Estimated by a model fitted to DFT

{"compound": "c-indium sesquioxide", "system": "complex formed by Be substituting for In and Ni in an interstitial position", "method": "ML-estimated hybrid DFT (HSE06)", "remark": "shallow levels aren't counted", "transition level ε(2+/+) measured from the VBM [eV]": 0.25}
{"compound": "α-aluminium oxide", "space_group": "R-3c", "system": "complex formed by Cl in an interstitial position and Co in an interstitial position", "method": "ML-predicted hybrid DFT (HSE06)", "remark": "shallow levels aren't counted", "transition level ε(2+/+) measured from the VBM [eV]": 3.3}
{"compound": "β-trisilicon tetranitride", "space_group": "P63/m", "system": "complex formed by Fe substituting for Si and O in an interstitial position", "method": "ML-hybrid DFT (HSE06)", "remark": "shallow levels aren't counted", "acceptor ionization energy (0/−) [eV]": 1.37}
{"compound": "hafnium zirconate (HfZrO4)", "space_group": "Pc", "system": "complex formed by P substituting for O and Y substituting for Hf, alloy with ordered site occupancy", "method": "ML-predicted hybrid DFT (HSE06)", "remark": "shallow levels aren't counted", "transition level ε(0/2−) measured from the VBM [eV]": 2.89}
{"compound": "wurtzite zinc(II) oxide", "space_group": "P63mc", "system": "complex formed by Cd substituting for Zn and Mo substituting for Zn", "method": "estimated hybrid DFT (HSE06)", "remark": "shallow levels aren't counted", "transition level ε(3+/2+) measured from the VBM [eV]": 0.82}
{"compound": "2H-molybdenum(IV) sulfide", "system": "complex formed by Sn substituting for Mo and Ni in an interstitial position", "method": "ML-estimated hybrid DFT (HSE06)", "remark": "shallow levels aren't counted", "acceptor ionization energy (0/−) [eV]": 0.32}
{"compound": "diamond-cubic Ge", "space_group": "Fd-3m", "system": "interstitial H next to interstitial K", "method": "estimated hybrid DFT (HSE06)", "remark": "shallow levels aren't counted", "transition level ε(2+/0) measured from the VBM [eV]": 0.04}
{"compound": "cubic diamond (carbon)", "system": "complex formed by the vacancy and Fe in an interstitial position", "method": "estimated hybrid DFT (HSE06)", "remark": "shallow levels aren't counted", "transition level ε(+/0) measured from the VBM [eV]": 1.6}
{"compound": "indium gallium zinc oxide (InGaZnO4)", "space_group": "P2/m", "system": "complex formed by La substituting for Ga and Zn on the Ga site, alloy with ordered site occupancy", "method": "surrogate hybrid DFT (HSE06)", "remark": "shallow levels aren't counted", "transition level ε(2+/+) measured from the VBM [eV]": 0.01}
{"compound": "4H-carborundum", "system": "complex formed by Ge substituting for C and a Si vacancy", "method": "ML-hybrid DFT (HSE06)", "remark": "shallow levels aren't counted", "transition level ε(+/0) measured from the VBM [eV]": 0.72}
{"compound": "α-quartz GeO2", "space_group": "P3121", "system": "Ni on Ge's site next to P on Ge's site", "method": "ML-estimated hybrid DFT (HSE06)", "remark": "shallow levels aren't counted", "acceptor ionization energy (0/−) [eV]": 2.77}
{"compound": "rutile stannic oxide", "space_group": "P42/mnm", "system": "complex formed by Re substituting for Sn and H in an interstitial position", "method": "ML-estimated hybrid DFT (HSE06)", "remark": "shallow levels aren't counted", "transition level ε(3+/2+) measured from the VBM [eV]": 1.88}
{"compound": "zinc-blende ZnSe", "system": "complex formed by Mo substituting for Zn and a Se vacancy", "method": "ML-hybrid DFT (HSE06)", "remark": "shallow levels aren't counted", "transition level ε(2+/+) measured from the VBM [eV]": 1.09}
{"compound": "cubic boron monoarsenide", "space_group": "F-43m", "system": "complex formed by Ag substituting for B and Cl in an interstitial position", "method": "ML-predicted hybrid DFT (HSE06)", "remark": "shallow levels aren't counted", "acceptor ionization energy (0/−) [eV]": 0.79}
{"compound": "o-hafnium dioxide", "space_group": "Pca21", "system": "complex formed by Mg substituting for Hf and W substituting for Hf", "method": "ML-estimated hybrid DFT (HSE06)", "remark": "shallow levels aren't counted", "transition level ε(2−/3−) measured from the VBM [eV]": 5.12}
{"compound": "2H-tungsten(IV) selenide", "system": "complex formed by Cu substituting for W and Ge substituting for W", "method": "ML-predicted hybrid DFT (HSE06)", "remark": "shallow levels aren't counted", "transition level ε(−/2−) measured from the VBM [eV]": 0.82}
{"compound": "baddeleyite (zirconium oxide)", "system": "complex formed by Cl substituting for O and N in an interstitial position", "method": "ML-predicted hybrid DFT (HSE06)", "remark": "shallow levels aren't counted", "transition level ε(2+/0) measured from the VBM [eV]": 2.35}
{"compound": "hexagonal lanthanum(III) oxide", "space_group": "P-3m1", "system": "complex formed by Mn substituting for La and Mo substituting for La", "method": "ML-hybrid DFT (HSE06)", "remark": "shallow levels aren't counted", "transition level ε(4−/5−) measured from the VBM [eV]": 5.19}
{"compound": "diamond cubic elemental silicon", "system": "complex formed by substitutional Ge and Cl in an interstitial position", "method": "surrogate hybrid DFT (HSE06)", "remark": "shallow levels aren't counted", "transition level ε(+/0) measured from the VBM [eV]": 1.07}
{"compound": "alpha-quartz silicon dioxide", "space_group": "P3221", "system": "complex formed by Fe substituting for Si and H in an interstitial position", "method": "ML-hybrid DFT (HSE06)", "remark": "shallow levels aren't counted", "transition level ε(0/2−) measured from the VBM [eV]": 6.39}
{"compound": "bixbyite yttrium(III) oxide", "system": "complex formed by C substituting for Y and Li substituting for Y", "method": "estimated hybrid DFT (HSE06)", "remark": "shallow levels aren't counted", "acceptor ionization energy (0/−) [eV]": 1.49}
{"compound": "rhombohedral lanthanum aluminum oxide", "system": "complex formed by C substituting for O and In substituting for Al", "method": "ML-estimated hybrid DFT (HSE06)", "remark": "shallow levels aren't counted", "acceptor ionization energy (0/−) [eV]": 2.94}
{"compound": "MgO", "space_group": "Fm-3m", "system": "vacancy of Mg next to a vacancy of O", "method": "ML-estimated hybrid DFT (HSE06)", "remark": "shallow levels aren't counted", "transition level ε(2+/+) measured from the VBM [eV]": 0.08}
{"compound": "wurtzite aluminium nitride", "system": "complex formed by K in an interstitial position and vanadium in an interstitial position", "method": "estimated hybrid DFT (HSE06)", "remark": "shallow levels aren't counted", "transition level ε(4+/3+) measured from the VBM [eV]": 1.19}
{"compound": "beta-gallia", "space_group": "C2/m", "system": "complex formed by As substituting for O and N substituting for O", "method": "ML-estimated hybrid DFT (HSE06)", "remark": "shallow levels aren't counted", "transition level ε(4+/2+) measured from the VBM [eV]": 1.53}
{"compound": "sinoite (disilicon dinitride oxide)", "system": "complex formed by I substituting for O and Sr substituting for Si", "method": "ML-estimated hybrid DFT (HSE06)", "remark": "shallow levels aren't counted", "transition level ε(2+/+) measured from the VBM [eV]": 0.58}
{"compound": "zinc-blende gallium(III) arsenide", "space_group": "F-43m", "system": "complex formed by Mn substituting for Ga and Nb substituting for Ga", "method": "estimated hybrid DFT (HSE06)", "remark": "shallow levels aren't counted", "transition level ε(+/0) measured from the VBM [eV]": 0.61}
{"compound": "wurtzite gallium(III) nitride", "system": "complex formed by Ag substituting for Ga and Mn in an interstitial position", "method": "ML-hybrid DFT (HSE06)", "remark": "shallow levels aren't counted", "acceptor ionization energy (0/−) [eV]": 2.67}
{"compound": "ceria (cerium(IV) oxide)", "system": "complex formed by Ga substituting for Ce and Hf substituting for Ce", "method": "ML-predicted hybrid DFT (HSE06)", "remark": "shallow levels aren't counted", "acceptor ionization energy (0/−) [eV]": 0.9}
{"compound": "zircon (ZrSiO4)", "system": "complex formed by P substituting for Si and W substituting for Zr", "method": "surrogate hybrid DFT (HSE06)", "remark": "shallow levels aren't counted", "acceptor ionization energy (0/−) [eV]": 5.44}
{"compound": "hexagonal boron nitride", "system": "complex formed by Li substituting for B and Si substituting for N", "method": "estimated hybrid DFT (HSE06)", "remark": "shallow levels aren't counted", "acceptor ionization energy (0/−) [eV]": 3.08}
{"compound": "3C-gallium(III) phosphide", "system": "complex formed by Ta substituting for Ga and Mn in an interstitial position", "method": "ML-predicted hybrid DFT (HSE06)", "remark": "shallow levels aren't counted", "transition level ε(+/0) measured from the VBM [eV]": 1.37}